Output of a DFT surrogate for real and hypothetical materials.

[ML-r2SCAN+U+rVV10] GaVF4 (space group C2/c): E_form = -2.67 eV/atom
[ML-DFT-r2SCAN] ordered Ba0.5Ca0.5S (space group Pmmn, #59): modulus of elasticity in shear = 30.4 GPa